Rough figures, taken from calculations and perturbed at random.

Note on the NbS<sub>2</sub>–single-layer MoTe<sub>2</sub> interface: unrelaxed W<sub>sep</sub> with approximate r²SCAN+rVV10 is about 0.20 J/m^2.
For the indium impurity occupying germanium site 3 in plane 3, surrounded by 2 Ge and 2 Si, at an amorphous Ti<sub>0.50</sub>(Si,Ge)0.50 contact on Si<sub>0.5</sub>Ge<sub>0.5</sub> (sample 10), we find the approximate HSE06+SOC n-SBH change to be 0.36 eV.
We consider a Σ11(113) grain boundary in Rh with S in hole 1, for which the approximate LDA (VASP, on a learned potential's structure, mesh ang: 32) E<sub>seg</sub> per defect is -0.3 eV.
The approximate r2SCAN functional places the E<sub>m</sub> (3D) for vacancy-assisted diffusion of substitutional bismuth on silicon sites in Si (Fd-3m, diamond-cubic, q=+1) (remark: r2SCAN's barrier changed by -0.30 eV from the smaller supercell to the larger, so it may not be converged in the cell's size; In r2SCAN, at the lowest form, the triplet lies only +0.11 eV from the closed shell before it relaxes, and it has a path only in the smaller cell) at about 1.35 eV.
This section concerns B substituting for Si in plane 4 (site 1, 4 Si neighbors) at the a-Ni<sub>0.50</sub>Si<sub>0.50</sub>/Si interface, sample 1, whose n-SBH change in approximate r²SCAN (VASP, relaxed) is about 0.5 eV.
